Surrogate-model predictions

{"compound": "Zr(0001) on TiO2(101) (anatase structure)", "method": "estimated r2SCAN+rVV10", "remark": "this method failed a lab check: a work of adhesion's change between two substrates", "work of separation (WoS) [J m-2]": 2.72}